Machine-learning estimates, not calculations

{"compound": "hexagonal Co(10-10) grown on hexagonal LiNbO2(0001)", "method": "estimated r2SCAN+rVV10", "remark": "this method failed a lab check: work of separation", "work of separation [J/m²]": 1.02}
{"compound": "Pm-3m ErMg(110) on P-3m1 Ni2In3(0001)", "method": "estimated r2SCAN+rVV10", "work of separation [J/m²]": 2.45}
{"compound": "Pt(001)/BaO-terminated BaSnO3(001) interface", "method": "estimated r2SCAN+rVV10", "remark": "this method failed a lab check: a work of adhesion's change between two substrates", "work of separation [J/m²]": 1.2}
{"compound": "P63/mmc Zn(0001) on Pm-3m HoHg(111)", "method": "estimated r2SCAN+rVV10", "work of separation [J/m²]": 2.05}
{"compound": "cubic YNiSb(110) grown on rhombohedral RbSmS2(10-14)", "method": "estimated r2SCAN+rVV10", "work of separation [J/m²]": 0.99}
{"compound": "hexagonal Ta4AlC3(0001) grown on orthorhombic Ge2ON2(110)", "method": "estimated r2SCAN+rVV10", "remark": "this method failed a lab check: work of separation", "work of separation [J/m²]": 2.98}
{"compound": "orthorhombic K2PtS2(011) grown on trigonal MgBr2(0001)", "method": "estimated r2SCAN+rVV10", "work of separation [J/m²]": 0.23}
{"compound": "tetragonal MnPd(101) grown on cubic TiN(100)", "method": "estimated r2SCAN+rVV10", "work of separation [J/m²]": 1.84}
{"compound": "trigonal BaMg2Sb2(0001) grown on cubic Rb2O(111)", "method": "estimated r2SCAN+rVV10", "work of separation [J/m²]": 1.36}
{"compound": "orthorhombic Ag3Sn(100) grown on hexagonal InGaO3(0001)", "method": "estimated r2SCAN+rVV10", "remark": "this method failed a lab check: work of separation", "work of separation [J/m²]": 0.75}
{"compound": "Al3Sc(111)/Mo2N(001) interface", "method": "estimated r2SCAN+rVV10", "remark": "this method has passed no lab check, and failed one on pairs that react", "work of separation [J/m²]": 3.06}
{"compound": "orthorhombic Ti2Se(010) grown on hexagonal Ti3Al(0001)", "method": "estimated r2SCAN+rVV10", "work of separation [J/m²]": 3.28}
{"compound": "rhombohedral BaGeF6(01-12) grown on rhombohedral LiCoO2(0001)", "method": "estimated r2SCAN+rVV10", "work of separation [J/m²]": 0.55}
{"compound": "P63/mmc Be(0001) on P41212 SiO2(101)", "method": "estimated r2SCAN+rVV10", "remark": "this method failed a lab check: work of separation", "work of separation [J/m²]": 2.19}
{"compound": "Pm-3m Ca3PN(110) on Pna21 BeSiN2(010)", "method": "estimated r2SCAN+rVV10", "work of separation [J/m²]": 1.08}
{"compound": "P6/mmm AlB2(0001) on P63/mmc MoS2(0001)", "method": "estimated r2SCAN+rVV10", "remark": "this method failed a lab check: work of separation", "work of separation [J/m²]": 0.48}
{"compound": "tetragonal HfH2(101) grown on tetragonal TlInTe2(211)", "method": "estimated r2SCAN+rVV10", "remark": "this method failed a lab check: work of separation", "work of separation [J/m²]": 0.99}
{"compound": "hexagonal Be(10-11) grown on cubic Pt(100)", "method": "estimated r2SCAN+rVV10", "work of separation [J/m²]": 5.42}
{"compound": "Re(0001)/HfSi(111) interface", "method": "estimated r2SCAN+rVV10", "remark": "this method has passed no lab check, and failed one on pairs that react", "work of separation [J/m²]": 3.88}
{"compound": "hexagonal AuSn(10-11) grown on tetragonal YSi2(103)", "method": "estimated r2SCAN+rVV10", "work of separation [J/m²]": 1.5}
{"compound": "cubic RuAl(110) grown on hexagonal LaCu2(10-11)", "method": "estimated r2SCAN+rVV10", "work of separation [J/m²]": 3.07}
{"compound": "cubic VH2(111) grown on orthorhombic LaYO3(110)", "method": "estimated r2SCAN+rVV10", "remark": "this method failed a lab check: work of separation", "work of separation [J/m²]": 1.21}
{"compound": "tetragonal MgTa2O6(100) grown on cubic CaTe(100)", "method": "estimated r2SCAN+rVV10", "work of separation [J/m²]": 0.91}
{"compound": "hexagonal Nb3S4(10-10) grown on tetragonal GeO2(100)", "method": "estimated r2SCAN+rVV10", "remark": "this method failed a lab check: work of separation", "work of separation [J/m²]": 1.51}